Estimated by a model fitted to DFT

Ru5Si3(110) (Pbam)/Sr2Nb2O7(010) (Cmc2_1) interface
functional: ML-predicted r2SCAN+rVV10
remark: this method failed a lab check: work of separation
interface separation energy: 1.41 J m-2

Fm-3m LaSb(100) on Pn-3m SiC2N4(110)
functional: ML-predicted r2SCAN+rVV10
remark: this method failed a lab check: work of separation
interface separation energy: 0.44 J m-2

SnF4(001) (I4/mmm)/PdS2(001) (Pbca) interface
functional: ML-predicted r2SCAN+rVV10
interface separation energy: 0.26 J m-2

Co2MnSi(110) (Fm-3m)/TiO(20-1) (C2/m) interface
functional: ML-predicted r2SCAN+rVV10
interface separation energy: 2.9 J m-2